# Predictions of a model fitted to DFT for possibly hypothetical materials (not calculations)

1. CuAu(101) in contact with B-type pentoxide-structured Ta2O5(100): ML-r²SCAN+rVV10 (remark: this method failed a lab check) interfacial work of separation 0.74 J/m^2
2. Tl(0001) in contact with ThH2-structured Pt2Si(112): ML-r²SCAN+rVV10 (remark: this method failed a lab check) interfacial work of separation 1.72 J/m^2
3. Os(0001) in contact with rock salt-structured BaO(001): ML-r²SCAN+rVV10 (remark: this method failed a lab check) interfacial work of separation 0.98 J/m^2
4. Cu3Au(111) in contact with β-YF3-structured YF3(001): ML-r²SCAN+rVV10 (remark: this method failed a lab check) interfacial work of separation 0.59 J/m^2